Estimates, from a fitted model

Columns: ML-estimated Debye temperature [kelvin]; ML-estimated ΔH_f [eV/atom]; ML-estimated average volume per atom [Å³]; ML-estimated elastic modulus E [GPa]
La3Al5O12 garnet is 611 -3.6 11.90 233
HfMgV is 277 0.02 19.46 108
Al2O is 622 -1.7 12.81 163
HfTaV is 198 -0.06 18.31 107
DyInMg is 287 -0.48 25.0 96
EuFe2Sb2 is 201 -0.46 21.9 65
Ho5P4Pd2 is 289 -1.5 20.3 140
CuP5 is 428 -0.12 18.03 107